Machine-learning estimates, not calculations

[ML-r2SCAN+rVV10] RuO2(110)/Pa(101): interfacial work of separation = 7.3 J/m^2